Values estimated by a neural network for possibly hypothetical materials (not calculations):

When Ga6CoP2 in P-62m is calculated with ML-r2SCAN, the product of resistivity and mean free path is 16.6 ×10⁻¹⁶ Ω m². We ran ML-r2SCAN on tetragonal ZrAlZn$_{18}$Ge$_4$ in P4$_2$/mnm, tetragonal and found that its product of resistivity and mean free path is 18.1 ×10⁻¹⁶ Ω m². When rhombohedral LaScZn$_{17}$ in R3m, rhombohedral is calculated with ML-r2SCAN, the product of resistivity and mean free path is 21.4 ×10⁻¹⁶ Ω m². We ran ML-r2SCAN on tetragonal CaAu$_2$GaRh in P4/nmm, tetragonal and found that its product of resistivity and mean free path is 17.0 ×10⁻¹⁶ Ω m². We ran ML-r2SCAN on La4NiC2 in Cmcm and found that its product of resistivity and mean free path is 26.2 ×10⁻¹⁶ Ω m². We ran ML-r2SCAN on orthorhombic Tb$_2$Ir$_3$Ge$_5$ in Ibam, orthorhombic and found that its product of resistivity and mean free path is 30.4 ×10⁻¹⁶ Ω m². We ran ML-r²SCAN+U+rVV10 on monoclinic Sr$_2$W$_9$O$_{26}$ in P2/c, monoclinic and found that its product of resistivity and mean free path is 56.0 ×10⁻¹⁶ Ω m². We ran ML-r2SCAN on tetragonal SrFeIrAs$_2$ in I$\bar{4}$m2, tetragonal and found that its product of resistivity and mean free path is 30.5 ×10⁻¹⁶ Ω m². We ran ML-r2SCAN on cubic Ce$_2$In$_2$Cu$_2$NiAg in F$\bar{4}$3m, cubic and found that its product of resistivity and mean free path is 20.2 ×10⁻¹⁶ Ω m². When tetragonal Mg$_{12}$Sb$_2$As$_3$P$_4$Se$_3$ in P4/mmm, tetragonal is calculated with ML-r2SCAN, the product of resistivity and mean free path is 44.1 ×10⁻¹⁶ Ω m². When Mn4Be in Pm-3m is calculated with ML-r2SCAN, the product of resistivity and mean free path is 13.4 ×10⁻¹⁶ Ω m². When rhombohedral Cr$_9$Bi$_6$Te$_3$S$_2$ in R$\bar{3}$m, rhombohedral is calculated with ML-r2SCAN, the product of resistivity and mean free path is 45.1 ×10⁻¹⁶ Ω m².